According to ML-r2SCAN, orthorhombic Y₄PdS₈ [No. 38] has a bulk modulus K of 70 GPa.

At the ML-HSE06 level, S on P's site in YP5 [P21/m] (remark: further charges may be stable) shows a donor level (+1/0) above Ev of 0.64 eV.

At the ML-r2SCAN level, amorphous (HfO₂)₀.₆₇(PbO)₀.₁₇(ZrO₂)₀.₁₆ (remark: a learned potential made the glass) shows a static dielectric constant ε0 of 20.9.

According to ML-r2SCAN, the orthorhombic GaZnPO(101) surface [No. 29] (from the bulk band edges) has an ionisation energy of 5.39 eV.